According to ML-DFT-HSE06, glassy Si0.64La0.3Al0.06O0.97N0.57 (remark: a learned potential made the glass) has a predicted band gap (tail states included) of 4.29 eV.

At the ML-DFT-PBEsol level, a neutral Mg vacancy in MgAuIr (Imma) (Mg-rich) shows a formation enthalpy of 2.34 eV.

According to ML-DFT-r2SCAN, Ca3AgGa3 (C2/m) has a ρ(300 K) of 50 μΩ·cm.

According to ML-DFT-r2SCAN, the (321) surface of Fe3Ge (Pm-3n) has a work function Φ of 4.28 eV.